Estimates for ideal, clean interfaces

## V(110) coating on YTaO4(−111) (M′-fergusonite type)
ML-estimated r²SCAN+rVV10 results
remark: this method failed a lab check: a work of adhesion's change between two substrates
work of separation: 2.17 J/m²